* NiSi(001) [Pnma]/HgCdTe2(001) [P-4m2] [zincblende (100)] stack: ML-r²SCAN+rVV10 (remark: this method failed a lab check) separation work 0.96 J m⁻²
* SnHgMg2Te4 in No. 6: ML-r²SCAN+rVV10 B_0 30.9 GPa
* ErAs(100) [Fm-3m]/MgTe2(110) [Pa-3] interface: ML-r²SCAN+rVV10 with HSE06 band edges (remark: this method failed a lab check; 4f levels left out) n-SBH 0.89 eV
* ordered Sn3Se0.25S0.75 in No. 123: ML-r²SCAN+rVV10 Drude plasma frequency 3.35 eV
* GaMn2La3O8 in No. 156, silicon dopant on a gallium site (SiGa): ML-hybrid DFT (HSE06) (remark: further charges may be stable) (+/0) donor level above the valence band 3.13 eV
* β-Al1.25In0.25Ga0.5O3/β-Al0.5In0.25Ga1.25O3 on β-Al0.25In0.25Ga1.5O3(−201): an ML model of a dielectric-dependent hybrid + spin-orbit coupling (remark: this method failed a lab check) conduction band offset (second layer relative to the first layer) -0.47 eV
* OsRe3SrSi2 in No. 38, (013) surface: ML-DFT (r2SCAN) work function 3.78 eV
* SnFe4Ti in No. 216, (110) surface: ML-DFT (r2SCAN) work function 4.12 eV
* ZnP4 in No. 14, migration of the zinc vacancy, ion charge: 2, path: the easiest: ML-HSE06 on a learned potential's paths migration energy 1.20 eV
* InCo4Se8 in No. 10, (111) surface: ML-DFT (r2SCAN) surface energy σ 0.44 J m⁻²
* Zr3AlN(010) [Cmcm]/YScO3(001) [Pnma] interface: ML-r²SCAN+rVV10 with HSE06 band edges (remark: this method failed a lab check) n-SBH 2.14 eV
* melt-quenched amorphous Si0.72Sc0.28O1.07N0.527: an ML model of a learned potential volumetric mass density 2.90 g cm⁻³
* amorphous Mg47Al40Si13 oxide: ML-DFT (r2SCAN) (remark: a learned potential made the glass) energy of formation per atom -2.98 eV atom⁻¹
* ScZr2Mg2Fr in No. 194, (10-10) surface: ML-r²SCAN+rVV10 surface energy σ 0.71 J m⁻²
* Ga5Y3O12 in No. 230, silver interstitial defect (Ag_i): an ML model of the study of a defect (r²SCAN, against HSE06's band edges) (remark: further charges may be stable) defect formation energy at mid-gap under the most favorable growth conditions 4.91 eV
* RuCoAc2O6 in No. 14: ML-hybrid DFT (HSE06) predicted E_gap 1.77 eV